Machine-learning estimates, not calculations

| compound | theory | remark | interfacial work of separation [J m⁻²] |
|---|---|---|---|
| Ti₂GaN(0001)/hexagonal MoS₂(0001) interface | ML-predicted r2SCAN+rVV10 | this method failed a lab check: work of separation | 2.15 |
| I-43d Y2C3(100) on P4/mmm FePd(001) | ML-predicted r2SCAN+rVV10 | - | 3.11 |
| CaTe(100)/AlTaO₄(001) interface | ML-predicted r2SCAN+rVV10 | - | 0.9 |
| Im-3m K(110) on F-43m BN(100) | ML-predicted r2SCAN+rVV10 | this method failed a lab check: work of separation | 1.88 |